Predictions of a model fitted to DFT for real and hypothetical materials

Q: What does ML-r2SCAN meta-GGA give for CaLiO12SeV3 (Ima2)?
A: The highest longitudinal phonon frequency at gamma is 1018 cm-1.

Task: estimate the ML-r2SCAN meta-GGA result for O3SeSr (P2_1/m).
Answer: highest longitudinal phonon frequency at gamma 834 cm-1

Q: What does ML-r2SCAN+rVV10 give for Rb3Tm3Mg2ZnTe9 (Cmcm)?
A: The highest longitudinal phonon frequency at gamma is 277 cm-1.

Task: estimate the ML-r2SCAN+rVV10 result for Br18Cl6Fr8KNa3Yb4 (Pc).
Answer: highest longitudinal phonon frequency at gamma 243 cm-1

Task: estimate the ML-r2SCAN+rVV10 result for CsS3TmZn (Cmcm).
Answer: highest longitudinal phonon frequency at gamma 345 cm-1

Task: estimate the ML-r2SCAN meta-GGA result for BaUO4 (R-3m).
Answer: highest longitudinal phonon frequency at gamma 728 cm-1

Task: estimate the ML-r2SCAN+rVV10 result for Cs6S4Sn (P6_3mc).
Answer: highest longitudinal phonon frequency at gamma 267 cm-1

Task: estimate the ML-r2SCAN+rVV10 result for Sr3B2O6 (C2/c).
Answer: highest longitudinal phonon frequency at gamma 1352 cm-1